At the ML-r2SCAN + spin-orbit coupling level, monoclinic Ba₂P₃Pa (C2/m, #12) shows a spin-orbit-induced spin splitting in the valence band of 0.00 meV.